Machine-learned estimates follow: all values approximate what the named method would give, and none is a calculation or measurement. Some random noise has been added.

The surrogate r2SCAN prediction for the bulk-to-interface transfer energy (dopant energy at the best interface site minus that in the semiconductor) of the amorphous Al2Hf2O7/Si(001) heterointerface hosting a single Hf interstitial (remark: an idealized interface; a learned potential made the glass) is about -1.9 eV.
Density functional theory with surrogate r2SCAN puts the dopant segregation energy (best interface site relative to the semiconductor interior, negative if the interface is preferred) for the Zn_Ge substitutional defect sitting between the Co (hcp) film and the Ge(110) surface (remark: an idealized interface) at about -1.2 eV.
Using surrogate r2SCAN, we find that the segregation energy (negative when the best interface site is more stable than a site inside the semiconductor) for an interstitial F atom at the interface of Ge(001) with an overlayer of PtGe2 (CaCl2 type) (remark: an idealized interface) is -0.8 eV.
Our surrogate r2SCAN estimate of the dopant segregation energy (positive if the dopant prefers the semiconductor interior to every interface site) for the C_Si substitutional defect placed at the ErBi-on-Si(110) interface (remark: an idealized interface) is -1.1 eV.
With surrogate r2SCAN, the best-site segregation energy (interface minus semiconductor interior) for Sn substituting for Si at the interface of Si(001) with an overlayer of amorphous Si0.9Ge0.1O2 (remark: an idealized interface; a learned potential made the glass) is 0.1 eV.
For reference, the surrogate r2SCAN segregation energy (best interface site versus semiconductor bulk, negative values favour pile-up) for Cu on Ge(110) with an extra Fe atom between lattice sites at the interface (remark: an idealized interface) is about -1.8 eV.
For interstitial W at the interface of YGe on Si(001) (remark: an idealized interface), the surrogate r2SCAN best-site segregation energy (interface minus semiconductor interior) is -1.6 eV.
Surrogate r2SCAN segregation energy per atom (most stable interface position minus a position inside the semiconductor) for an extra Cl atom between lattice sites placed at the Y3Si5-on-Ge(110) interface (remark: an idealized interface): -4.7 eV.
Density functional theory with surrogate r2SCAN puts the interfacial segregation energy for Mo3Si (A15) on Ge(111) with O at an interstitial site at the interface (remark: an idealized interface) at -0.7 eV.
The surrogate r2SCAN value of the best-site segregation energy (interface minus semiconductor interior) for an interface between YGa6 (relaxed from COD 1523759) and Si(111) containing the Ge-on-Si substitution (remark: an idealized interface) is -0.1 eV.
The surrogate r2SCAN functional places the segregation energy (negative when the best interface site is more stable than a site inside the semiconductor) for the EuSi2/Si(110) interface with a single W interstitial (remark: an idealized interface) at -2.78 eV.
The entry for a single Au interstitial at the Si(110) face beneath a layer of V3Ge (remark: an idealized interface) records the surrogate r2SCAN interfacial segregation energy (energy at the preferred interface site, taking the semiconductor interior as zero) as -2.9 eV.
